Estimates, from a fitted model

Columns: ML-estimated refractive index n; ML-estimated linear thermal expansivity [10⁻⁶/K]; ML-estimated ε_0; ML-estimated band gap [electron volts]; ML-estimated Young's modulus [gigapascals]
Lu$_{1.89}$Yb$_{0.11}$O$_{3}$: 1.94, 7.6, 12.6, 5.6, 200
MgRh$_{2}$F$_{8}$: 1.71, 15.0, 5.2, 2.9, 80
BiH3: 2.69, 24.6, 10.0, 2.3, 19
BLi$_{2.49}$N$_{2}$Na$_{0.51}$: 1.85, 19.4, 13.4, 4.0, 90
Rb$_{2.93}$Gd$_{2}$Ag$_{1.07}$O$_{5}$: 1.92, 15.2, 13.1, 3.4, 70
NH$_{4}$VS$_{3}$: 2.34, 22.2, 7.4, 1.9, 23
Na$_{6}$Mg$_{2}$C$_{4}$TeO$_{16}$: 1.58, 20.6, 7.7, 4.5, 77
Rb2PdCl4: 1.64, 43.7, 4.81, 1.9, 18
Ho2S2O: 2.41, 10.4, 16.4, 3.1, 120
Ba$_{3}$Cu$_{3}$P$_{4}$O$_{16}$: 1.71, 10.4, 8.2, 2.8, 77
Cs6Cu2Ge3Cl22: 1.67, 30.4, 5.1, 2.5, 15
Zn$_{2}$InVN$_{4}$: 2.69, 6.4, 13.6, 2.1, 170
Tl$_{2}$PdF$_{6}$: 1.77, 23.3, 8.7, 2.4, 29
K2CuCl4: 1.72, 33.4, 5.7, 1.9, 20
(NH4)2PtBr4: 1.90, 30.2, 5.3, 2.1, 19
K$_{2}$Ca$_{2}$(MoO$_{4}$)$_{3}$: 1.71, 19.8, 7.3, 4.1, 46
CdO0.92C0.08 (Fm-3m): 2.39, 13.2, 20.0, 2.3, 110
Sr$_{5}$Mo$_{3}$O$_{12}$: 2.11, 11.1, 20.1, 0.67, 160
Ag$_{8}$SnTe$_{6}$: 3.18, 19.4, 17.6, 0.51, 33
ordered In$_{0.75}$Ga$_{0.25}$Sb: 3.97, 6.0, 16.7, 0.25, 60
Rb2Sr2(SO4)3: 1.56, 24.3, 7.7, 7.4, 47
SiAu$_{2}$S$_{5}$: 2.85, 16.9, 9.8, 1.8, 32
(NH4)2PdI4: 2.11, 27.6, 6.0, 1.4, 15
Na$_{6}$Cs$_{2}$Sn$_{2}$Pt$_{3}$Cl$_{24}$: 1.73, 35.6, 5.7, 2.2, 18
Te0.02B0.98: 2.89, 6.0, 10.1, 1.8, 380
Ag$_{2}$Ge$_{6}$Se$_{3}$F$_{20}$: 1.55, 18.0, 5.9, 3.7, 26
TiV2O7: 2.15, 0.7, 22.5, 2.3, 90
Cu$_{1.88}$Mn$_{0.74}$Fe$_{0.38}$B$_{0.4}$N$_{0.6}$O$_{5}$: 2.21, 11.5, 10.8, 1.7, 80
AgAl0.16Ga0.84O2: 2.25, 7.7, 10.8, 2.6, 130
ErScO3: 2.07, 8.7, 23.4, 5.9, 230
Mg$_{0.056}$Hf$_{0.0504}$Zr$_{0.0056}$Al$_{0.888}$N: 2.17, 4.3, 11.0, 5.4, 270
Rb$_{4}$PdPtI$_{12}$: 2.59, 41.1, 8.3, 1.1, 16